Estimated by a model fitted to DFT

We ran surrogate r2SCAN+rVV10 on TbZn (111) grown on NbPd3 (101) and found that its work of separation W_sep is 3.8 J m-2. We ran surrogate r2SCAN+rVV10 on CoSn2 (101) grown on TaB2 (10-12) and found that its work of separation W_sep is 2.5 J m-2. We ran surrogate r2SCAN+rVV10 on InTe (110) grown on cubic GeTe (110) (remark: this method failed a lab check: work of separation) and found that its work of separation W_sep is 0.8 J m-2. When AuZn (110) grown on CaO (100) is calculated with surrogate r2SCAN+rVV10 (remark: this method failed a lab check: work of separation), the work of separation W_sep is 0.9 J m-2. When NiSi2 (111) with a V (110) overlayer is calculated with surrogate r2SCAN+rVV10 (remark: this method has passed no lab check, and failed one on pairs that react), the work of separation W_sep is 4 J m-2. When CoSi2 (111) grown on Bi (0001) is calculated with surrogate r2SCAN+rVV10, the work of separation W_sep is 0.8 J m-2. We ran surrogate r2SCAN+rVV10 on P (010) grown on Na2S5 (110) and found that its work of separation W_sep is 0.2 J m-2. When NdTe (100) grown on Bi2Te3 (0001) is calculated with surrogate r2SCAN+rVV10 (remark: this method failed a lab check: work of separation), the work of separation W_sep is 0.6 J m-2. We ran surrogate r2SCAN+rVV10 on R-3c Ni3C(10-14) on Fm-3m HfC(100) and found that its work of separation W_sep is 3.5 J m-2. When Cr2AlC (0001) grown on InGaZnO4 (11-20) is calculated with surrogate r2SCAN+rVV10 (remark: this method failed a lab check: work of separation), the work of separation W_sep is 2.9 J m-2. We ran surrogate r2SCAN+rVV10 on TmAu (110) grown on IrO2 (110) and found that its work of separation W_sep is 4 J m-2. We ran surrogate r2SCAN+rVV10 on NiSb (10-11) grown on CuAl (001) and found that its work of separation W_sep is 3.3 J m-2. We ran surrogate r2SCAN+rVV10 on Ir(111) on Pd2Si(10−11) (Fe2P structure) (remark: this method has passed no lab check, and failed one on pairs that react) and found that its work of separation W_sep is 3.4 J m-2. We ran surrogate r2SCAN+rVV10 on Ti3InN (111) grown on Ti3O (0001) and found that its work of separation W_sep is 4.9 J m-2. When YPd3 (111) grown on MoC (10-10) is calculated with surrogate r2SCAN+rVV10, the work of separation W_sep is 3.6 J m-2. When P-3m1 ZrS2(0001) on I-42d CuInTe2(103) is calculated with surrogate r2SCAN+rVV10, the work of separation W_sep is 0.3 J m-2. When hexagonal C (0001) grown on CaCN2 (11-20) is calculated with surrogate r2SCAN+rVV10 (remark: this method failed a lab check: work of separation), the work of separation W_sep is 0.3 J m-2. We ran surrogate r2SCAN+rVV10 on Gd3NbO7 (100) grown on YAlO3 (100) and found that its work of separation W_sep is 2.1 J m-2. We ran surrogate r2SCAN+rVV10 on ZnF2 (101) grown on Co3O4 (111) and found that its work of separation W_sep is 1.1 J m-2. We ran surrogate r2SCAN+rVV10 on TaN (10-10) [P-62m] grown on LuNbO4 (110) (remark: this method failed a lab check: work of separation) and found that its work of separation W_sep is 2.3 J m-2. We ran surrogate r2SCAN+rVV10 on P63/mmc Ru(0001) on Pnma Ni3B(001) and found that its work of separation W_sep is 5 J m-2. When Immm Nb3B4(001) on Cmcm InI(111) is calculated with surrogate r2SCAN+rVV10 (remark: this method failed a lab check: work of separation), the work of separation W_sep is 1.8 J m-2. When WC (11-20) grown on SrGeTeO6 (0001) is calculated with surrogate r2SCAN+rVV10 (remark: this method failed a lab check: work of separation), the work of separation W_sep is 1 J m-2. We ran surrogate r2SCAN+rVV10 on Fm-3m Co2FeAl(111) on P63/m Nb3S4(10-10) and found that its work of separation W_sep is 2.4 J m-2.